Estimates, from a fitted model

# ML-estimated band gap E_g [eV]; ML-estimated volume per atom [Å³]; ML-estimated shear modulus μ [GPa]; ML-estimated formation enthalpy [eV/atom]
Li2AgSbSe4, 1.25 24.8 12 -0.61
Sn2S8Pd3, 1.34 20.6 20 -0.45
Rb2ZrMoO6 (Pnn2), 2.94 15.39 50 -2.63
Rb3BN2, 2.66 22.9 10 -0.55
Y0.2Ba0.8O0.7H1.6, 3.20 15.54 26 -1.55
Lu0.2Er0.8VO4 (I4_1/amd), 3.69 13.11 54 -3.18
BiSBr0.35Cl0.65, 1.85 25.7 15 -0.67
RbNdZnSe3, 2.48 29.4 16 -1.60
KAl0.9Ga0.1H4, 5.53 15.33 7.9 -0.26
HoFe3.88Ni0.12P12, 0.22 13.81 120 -0.57
KLaZnS3, 3.39 26.0 18 -1.77
MgNiPbO4, 1.90 11.69 56 -1.67
SrNb2As2O11, 3.28 14.08 42 -2.38
Te0.99Bi0.01O3, 3.07 11.55 100 -1.02
Pb0.14Sn0.8Se0.2Te0.86, 0.14 31.2 20 -0.32
NdO0.4F0.6BiS2, 1.06 21.8 33 -1.92
BaLa2S3.2Se0.8, 2.71 27.1 30 -2.48
Na3FeAgPS6, 1.86 21.9 13 -0.84
MgSb1.8As0.2S4, 1.77 23.9 15 -0.65
BP0.5Sb0.5, 1.73 14.50 120 -0.14
CeH3C2.91Ru0.09O6, 3.40 11.17 17 -1.57
Sn2SbO1.88Te0.12I3, 1.62 30.6 11 -0.88
KTbSe2, 3.02 29.0 24 -2.00
Ba2SmMo0.4W0.6O6, 1.63 15.27 58 -3.08
SnPAu, 0.57 22.8 29 -0.13
Cu3AsS4Br (P6_3mc), 1.72 19.89 24 -0.28
KLaNaO5P, 6.22 14.33 35 -2.98
NdCd3As3, 0.45 25.1 29 -0.58
CsTi0.13W1.87O6, 3.16 15.70 42 -2.32
YAl2Sb3, 0.76 27.1 28 -0.57
DySbO4, 4.24 12.74 70 -2.69
Rb3Tb2Cl9, 6.22 30.8 9 -2.51